| formula | symmetry | theory | R at λ = 450 nm [%] |
|---|---|---|---|
| CrY6Ge | Pmc21, no. 26 | ML-r2SCAN meta-GGA | 47 |
| Pt10PdMnY3Ce3 | P-62m, no. 189 | ML-r2SCAN meta-GGA | 51 |
| YHf5N6 | C2/m | ML-r2SCAN meta-GGA | 66 |
| ReAcSr2O6 | Fm-3m, no. 225 | ML-r2SCAN meta-GGA | 14 |
| Sc8SiGe3Sb4 | P-3m1, no. 164 | ML-r2SCAN meta-GGA | 43 |
| GaNi3Zn2 | P63/mmc, no. 194 | ML-r2SCAN meta-GGA | 42 |
| Zn3Au2Y2 | C2/m, no. 12 | ML-r2SCAN meta-GGA | 50 |
| Ca2PtAg | Fm-3m | ML-r2SCAN meta-GGA | 52 |
| Pt2NiSn | I4/mmm | ML-r2SCAN meta-GGA | 53 |
| Ag3Li4RbF12 | Im-3, no. 204 | ML-r2SCAN meta-GGA | 15 |
| In6Zn2Mg7La3Ca2 | P-62m, no. 189 | ML-r2SCAN meta-GGA | 60 |
| Sn6Rh4Ca | I-42m, no. 121 | ML-r2SCAN meta-GGA | 52 |
| Sc3LiTi2 | P4/mmm | ML-r2SCAN meta-GGA | 49 |
| V3CrCa3Te8 | R-3m, no. 166 | ML-r2SCAN+rVV10 | 33 |
| SePtSn4 | I4/mcm, no. 140 | ML-r2SCAN meta-GGA | 60 |
| Sn3FePt4Ba2 | P-4m2, no. 115 | ML-r2SCAN meta-GGA | 44 |
| Pd4CrZr | F-43m, no. 216 | ML-r2SCAN meta-GGA | 57 |
| Cu4Ca3Sb4 | Immm, no. 71 | ML-r2SCAN meta-GGA | 49 |
| CoTeS2 | P-4m2, no. 115 | ML-r2SCAN+rVV10 | 43 |
| BaAg10Zn2 | Fmmm | ML-r2SCAN meta-GGA | 74 |
| La6Cu8Ag4As15 | Pbam | ML-r2SCAN meta-GGA | 46 |
| Zn2MgBa2 | C2/c, no. 15 | ML-r2SCAN meta-GGA | 50 |
| La6In8Ga3Ge3Pt8 | P4mm, no. 99 | ML-r2SCAN meta-GGA | 47 |
| Nb12Ge3Sb | Cmmm | ML-r2SCAN meta-GGA | 54 |
| InCu2Mg3 | P4/mmm, no. 123 | ML-r2SCAN meta-GGA | 82 |
| SnInZr2 | Amm2, no. 38 | ML-r2SCAN meta-GGA | 45 |
| In5Ni2Y | Immm, no. 71 | ML-r2SCAN meta-GGA | 57 |
| AsGeSb2 | P4/mmm, no. 123 | ML-r2SCAN+rVV10 | 90 |
| Ga7AuY2 | P-4m2, no. 115 | ML-r2SCAN meta-GGA | 61 |
| Rh2Ir2InAlTh2 | F-43m, no. 216 | ML-r2SCAN meta-GGA | 46 |
| Pt2Sn3Ga9Ba4 | P-3m1, no. 164 | ML-r2SCAN meta-GGA | 53 |
| TiPdAu | I4mm | ML-r2SCAN meta-GGA | 51 |